Estimated by a model fitted to DFT

According to ML-estimated r2SCAN+rVV10, AlF3(10-14) on top of InAs(110) has a work of separation W_sep of 0.5 J m⁻².
At the ML-estimated r2SCAN+rVV10 level, CoAl(110) on top of RuB2(110) (remark: this method has passed no lab check, and failed one on pairs that react) shows a work of separation W_sep of 4.2 J m⁻².
According to ML-estimated r2SCAN+rVV10, Ni2Si(100) on top of ZrMo2O8(20-1) (remark: this method failed a lab check: work of separation) has a work of separation W_sep of 1.6 J m⁻².
According to ML-estimated r2SCAN+rVV10, P42/nmc ZrO2(100) on R-3c GaF3(11-20) has a work of separation W_sep of 0.8 J m⁻².
At the ML-estimated r2SCAN+rVV10 level, TiAl(101) on top of Bi4Se3(0001) shows a work of separation W_sep of 1.9 J m⁻².
According to ML-estimated r2SCAN+rVV10, P63/mmc Be(0001) on I4/mcm W2B(211) has a work of separation W_sep of 4.3 J m⁻².
At the ML-estimated r2SCAN+rVV10 level, Cu3Au(110) on top of TiSi2(010) [Cmcm] shows a work of separation W_sep of 3.6 J m⁻².
According to ML-estimated r2SCAN+rVV10, Ni3P(110) on top of TiSi(110) has a work of separation W_sep of 3 J m⁻².
At the ML-estimated r2SCAN+rVV10 level, PbTe(100) on top of Si2CN4(100) shows a work of separation W_sep of 0.7 J m⁻².
According to ML-estimated r2SCAN+rVV10, CuAu(101) on top of layered boron nitride-type BN(0001) (remark: this method failed its lab check) has a work of separation W_sep of 0.4 J m⁻².
At the ML-estimated r2SCAN+rVV10 level, cubic TaN(100) on top of YP(100) shows a work of separation W_sep of 1.6 J m⁻².
According to ML-estimated r2SCAN+rVV10, δ-NbN(100) on top of YCo5(10-10) has a work of separation W_sep of 3.2 J m⁻².
According to ML-estimated r2SCAN+rVV10, Nb(110) on top of SrF2(110) (remark: this method failed a lab check: a work of adhesion's change between two substrates) has a work of separation W_sep of 0.7 J m⁻².
According to ML-estimated r2SCAN+rVV10, LiGa(111) on top of ZrNi3(10-10) has a work of separation W_sep of 2.3 J m⁻².
According to ML-estimated r2SCAN+rVV10, PbTi3O7(001) on top of trigonal La2O3(0001) has a work of separation W_sep of 1.9 J m⁻².
At the ML-estimated r2SCAN+rVV10 level, ScSb(100) on top of Mg3NF3(100) (remark: this method failed a lab check: work of separation) shows a work of separation W_sep of 1.5 J m⁻².